Read every value below as a machine-learned estimate of what the stated method would give, not as a calculation or measurement. Some random noise has been added.

Note on the Li-Li pair (Liᵢ–Liᵢ) in germanium: association energy for neutral defects (isolated defects minus complex) with ML-predicted HSE06 is about 0.30 eV.
We consider substitutional magnesium paired with a molybdenum interstitial defect in diamond cubic Si, for which the ML-predicted HSE06 association energy (energy released on pairing) for neutral defects is about 2.6 eV.
The ML-predicted HSE06 number for the interstitial detachment energy (cost of moving the added interstitial far from the cluster, all species neutral) of the vacancy-dopant cluster N3V in diamond cubic elemental silicon (Fd-3m, no. 227) with an extra titanium atom between lattice sites attached is about 1.5 eV.
ML-predicted HSE06 puts the binding energy of the complex (isolated defects minus complex) for neutral defects for Cr on Ge's site next to Cu on Ge's site in diamond-cubic Ge (Fd-3m) at 0.3 eV.
For a system consisting of a vacancy decorated with one N and one Zn on adjacent substitutional sites in diamond cubic Si (Fd-3m), the ML-predicted HSE06 total binding energy (fully separated minus clustered, neutral charge states throughout) is 4.35 eV.
For the Ba_{Ge}–Ca_{Ge} center in Ge, ML-predicted HSE06 gives the complex binding energy (neutral defects, energy cost of separating the pair) as 2.7 eV.
For a complex of a Ga atom occupying a Si lattice site and a Cu atom occupying a Ge lattice site in zinc-blende GeSi (No. 216, modeled as an ordered alloy), the binding energy (positive if they attract) (between neutral defects) at the ML-predicted HSE06 level of theory is about 0.4 eV.
In ML-predicted HSE06, the binding energy (neutral pair from neutral constituents, energy cost of separating the pair) associated with Ni on a lattice site complexed with Re on a lattice site in silicon-I is 0.95 eV.
For a nearest-neighbor Sc(Si)–Na(i) pair in zinc-blende Si0.5Ge0.5 (F-43m, No. 216, ordered alloy structure), the association energy for neutral defects (energy cost of separating the pair) at the ML-predicted HSE06 level of theory is 1.7 eV.
ML-predicted HSE06 pair binding energy (neutral pair from neutral constituents, isolated defects minus complex) for Bi on Ge's site next to interstitial N in zinc-blende SiGe (F-43m, an ordered alloy): about 0.9 eV.
Question: For Cu(Si)-Ru(i) in zinc-blende SiGe (F-43m, No. 216, an ordered alloy), what is the binding energy E_b (positive means attraction) for neutral defects in ML-predicted HSE06? Answer: 2.1 eV.
The short answer is that the ML-predicted HSE06 binding energy (positive if they attract) (between neutral defects) for the complex formed by a substitutional Nb impurity and C in an interstitial position in germanium is 2.89 eV.
In ML-predicted HSE06, the binding energy for neutral pair from neutral constituents (positive means attraction) associated with substitutional Cd next to the Ni interstitial in Ge is about 1.6 eV.
ML-predicted HSE06 binding energy (positive if they attract) (between neutral defects) for the Fe-Se pair (Fe(Si)–Se(Si)) in Si: 2.0 eV.
For substitutional Al paired with substitutional Pd (AlSi–PdSi) in diamond cubic Si, we find the ML-predicted HSE06 E_b (positive means attraction) for neutral defects to be 0.3 eV.
Here the pairing energy (energy cost of separating the pair) for neutral pair from neutral constituents for Na on the Si site adjacent to Sb on the Ge site in zinc-blende SiGe (an ordered alloy) is given by ML-predicted HSE06 as about 1.9 eV.
